Estimated by a model fitted to DFT

Crystal & Theory & Work of separation [J/m²] \\
\hline
FePt(101) (P4/mmm) on Pt(111) (Fm$\bar{3}$m) & surrogate r2SCAN+rVV10 & 4.59 \\
Ti$_2$AlC(0001) (P6$_3$/mmc) on Re(10$\bar{1}$0) (P6$_3$/mmc) & surrogate r2SCAN+rVV10 & 5.54 \\
F-43m GaN(110) on Pnma GdScO3(001) & surrogate r2SCAN+rVV10 & 2.4 \\
AuSn(10$\bar{1}$0) (P6$_3$/mmc) on HoRh(111) (Pm$\bar{3}$m) & surrogate r2SCAN+rVV10 & 2.79 \\